{"formula": "ScRu4Sn3", "sg": "I4/mmm", "xc": "ML-r²SCAN", "resistivity–mean free path product (ρλ) [×10⁻¹⁶ Ω m²]": 24}
{"formula": "Sc6Cu4SbSe6", "sg": "P4/mmm", "xc": "ML-r²SCAN", "resistivity–mean free path product (ρλ) [×10⁻¹⁶ Ω m²]": 28}
{"formula": "Ta3Zn2Ga2W2", "sg": "C2", "xc": "ML-r²SCAN", "resistivity–mean free path product (ρλ) [×10⁻¹⁶ Ω m²]": 21}
{"formula": "SrInZn4", "sg": "F-43m", "xc": "ML-r²SCAN", "resistivity–mean free path product (ρλ) [×10⁻¹⁶ Ω m²]": 12}
{"formula": "BaPt2In", "sg": "P6_3/mmc", "xc": "ML-r²SCAN", "resistivity–mean free path product (ρλ) [×10⁻¹⁶ Ω m²]": 18}
{"formula": "ordered CrSb0.5P0.5", "sg": "Pmmn", "xc": "ML-r²SCAN", "resistivity–mean free path product (ρλ) [×10⁻¹⁶ Ω m²]": 31}
{"formula": "Ba4Sr12Al3InSi12", "sg": "F-43m", "xc": "ML-r²SCAN", "resistivity–mean free path product (ρλ) [×10⁻¹⁶ Ω m²]": 128}
{"formula": "CrPt9Sn2", "sg": "P4/mmm", "xc": "ML-r²SCAN", "resistivity–mean free path product (ρλ) [×10⁻¹⁶ Ω m²]": 17}
{"formula": "TiAsTe4", "sg": "Cmc2_1", "xc": "ML-r²SCAN", "resistivity–mean free path product (ρλ) [×10⁻¹⁶ Ω m²]": 36}
{"formula": "NbPd6Al", "sg": "P4/mmm", "xc": "ML-r²SCAN", "resistivity–mean free path product (ρλ) [×10⁻¹⁶ Ω m²]": 41}
{"formula": "Sr2Pt3In2", "sg": "C2/m", "xc": "ML-r²SCAN", "resistivity–mean free path product (ρλ) [×10⁻¹⁶ Ω m²]": 20}
{"formula": "CaGe4Ag8", "sg": "I4/mmm", "xc": "ML-r²SCAN", "resistivity–mean free path product (ρλ) [×10⁻¹⁶ Ω m²]": 16}
{"formula": "Cr2Mg3Pd4", "sg": "C2/m", "xc": "ML-r²SCAN", "resistivity–mean free path product (ρλ) [×10⁻¹⁶ Ω m²]": 23}
{"formula": "Zr5MnSb2", "sg": "I4/mcm", "xc": "ML-r²SCAN", "resistivity–mean free path product (ρλ) [×10⁻¹⁶ Ω m²]": 23}
{"formula": "La4Nb2Ga7Co10", "sg": "R-3m", "xc": "ML-r²SCAN", "resistivity–mean free path product (ρλ) [×10⁻¹⁶ Ω m²]": 34}
{"formula": "Y3RhTe3Ge2", "sg": "P-62m", "xc": "ML-r²SCAN", "resistivity–mean free path product (ρλ) [×10⁻¹⁶ Ω m²]": 48}
{"formula": "K6Na9MnNbB13", "sg": "P3m1", "xc": "ML-r²SCAN", "resistivity–mean free path product (ρλ) [×10⁻¹⁶ Ω m²]": 49}
{"formula": "Sc3MoN", "sg": "Cmcm", "xc": "ML-r²SCAN", "resistivity–mean free path product (ρλ) [×10⁻¹⁶ Ω m²]": 29}
{"formula": "ordered PtIn0.75Ga0.25", "sg": "Pmm2", "xc": "ML-r²SCAN", "resistivity–mean free path product (ρλ) [×10⁻¹⁶ Ω m²]": 14}
{"formula": "PdNiCu", "sg": "I4mm", "xc": "ML-r²SCAN", "resistivity–mean free path product (ρλ) [×10⁻¹⁶ Ω m²]": 8}
{"formula": "CaTa4FeNiGeB2", "sg": "R-3m", "xc": "ML-r²SCAN", "resistivity–mean free path product (ρλ) [×10⁻¹⁶ Ω m²]": 27}
{"formula": "ordered YAl0.5Ga0.5Cu3", "sg": "P-4m2", "xc": "ML-r²SCAN", "resistivity–mean free path product (ρλ) [×10⁻¹⁶ Ω m²]": 11}
{"formula": "HfRhPdCu", "sg": "Pmmm", "xc": "ML-r²SCAN", "resistivity–mean free path product (ρλ) [×10⁻¹⁶ Ω m²]": 40}
{"formula": "Ca4PtAl", "sg": "F-43m", "xc": "ML-r²SCAN", "resistivity–mean free path product (ρλ) [×10⁻¹⁶ Ω m²]": 34}
{"formula": "TiCoNbZn", "sg": "P3_121", "xc": "ML-r²SCAN", "resistivity–mean free path product (ρλ) [×10⁻¹⁶ Ω m²]": 36}
{"formula": "Nb3FeBi8", "sg": "R-3", "xc": "ML-r2SCAN+rVV10", "resistivity–mean free path product (ρλ) [×10⁻¹⁶ Ω m²]": 35}
{"formula": "SrCuBi2", "sg": "Cmcm", "xc": "ML-r2SCAN+rVV10", "resistivity–mean free path product (ρλ) [×10⁻¹⁶ Ω m²]": 20}
{"formula": "TiScC", "sg": "C2/m", "xc": "ML-r2SCAN+rVV10", "resistivity–mean free path product (ρλ) [×10⁻¹⁶ Ω m²]": 19}
{"formula": "DyIrSi2", "sg": "Immm", "xc": "ML-r²SCAN", "resistivity–mean free path product (ρλ) [×10⁻¹⁶ Ω m²]": 24}
{"formula": "ordered Y3ScCo2Te0.5Se1.5", "sg": "Pbcm", "xc": "ML-r²SCAN", "resistivity–mean free path product (ρλ) [×10⁻¹⁶ Ω m²]": 57}
{"formula": "Sr2CuSn3", "sg": "Fmmm", "xc": "ML-r²SCAN", "resistivity–mean free path product (ρλ) [×10⁻¹⁶ Ω m²]": 69}
{"formula": "Hf9Al12Te2S4", "sg": "I4/mmm", "xc": "ML-r²SCAN", "resistivity–mean free path product (ρλ) [×10⁻¹⁶ Ω m²]": 33}